compound & symmetry & functional & remark & result \\
\hline
rhombohedral RbLaO$_{2}$(10$\bar{1}$4)/BaAu$_{2}$Sb$_{4}$(001) (Fddd) stack & - & ML-r2SCAN+rVV10 with HSE06 band edges & - & valence band offset E$_{v}$(film) − E$_{v}$(substrate) -1.8 eV \\
cubic Ag(100)/rhombohedral YOF(0001) interface, coincidence cell 3 & - & ML-r2SCAN+rVV10 & this method failed a lab check & work of separation 0.4 J/m2 \\
hexagonal CaTa$_{4}$O$_{11}$(11$\bar{2}$2) covered by hexagonal Sr(10$\bar{1}$1) & - & ML-r2SCAN+rVV10 with HSE06 band edges & this method failed a lab check & n-type SBH 0.5 eV \\
ScMn$_{6}$Sn$_{2}$Ge$_{4}$ & #191 & ML-r2SCAN meta-GGA & - & plasma energy ħω_p 2.9 eV \\
Mo(110) on WSi2(101) (molybdenum disilicide structure) & - & ML-r2SCAN+rVV10 & this method failed a lab check & work of separation 4.5 J/m2 \\
CsRbAg$_{2}$PdTe$_{3}$(01$\bar{1}$2) surface & #166 & ML-r2SCAN+rVV10 & - & γ$_{surf}$ 0.4 J/m2 \\
Cd in Cu at 500 K & - & ML-r2SCAN meta-GGA & - & ΔG$_{seg}$ (bulk → GB) -0.5 eV \\
SiO$_{2}$ covered by WPd & - & ML-r2SCAN meta-GGA & a learned potential made the glass; this method failed a lab check & gate electrode EWF 4.4 eV \\
Ra$_{3}$As$_{2}$S$_{8}$ & #164 & ML-r2SCAN+rVV10 & - & hole effective mass m$_{h}$* 0.9 m0 \\
amorphous Zn73Al21In6 oxide & - & ML-r2SCAN+rVV10 & a learned potential made the glass & formation energy E$_{f}$ -2.0 eV atom⁻¹ \\
V$_{2}$Pd$_{3}$Au$_{2}$(131) surface & #12 & ML-r2SCAN meta-GGA & - & γ$_{surf}$ 1.5 J/m2 \\
La$_{3}$Pd$_{4}$Cu$_{2}$ & #43 & ML-r2SCAN meta-GGA & - & plasma energy ħω_p 2.7 eV \\
Ca$_{2}$Rh$_{2}$BiP & #26 & ML-r2SCAN meta-GGA & - & predicted E$_{g}$ 0.0 eV \\
orthorhombic InVO$_{4}$(010)/tetragonal MgGeP$_{2}$(001) interface & - & ML-r2SCAN+rVV10 & this method failed a lab check & work of separation 1.8 J/m2 \\
FeNi$_{3}$Se$_{4}$(211) surface & #218 & ML-r2SCAN meta-GGA & - & γ$_{surf}$ 0.6 J/m2 \\
Mo$_{2}$Co$_{5}$SnB$_{2}$ & #127 & ML-r2SCAN meta-GGA & - & plasma energy ħω_p 2.6 eV \\